Estimates from a network trained on simulations for real and hypothetical materials

When NiRu2Al7 (Fd-3m) is calculated with ML-PBEsol, the room-temperature resistivity is 43.8 μΩ·cm.
We ran ML-r2SCAN on Pr4Ni15Ir (Pm) (remark: without LO-TO splitting) and found that its ω_max(Γ) is 304 cm^-1.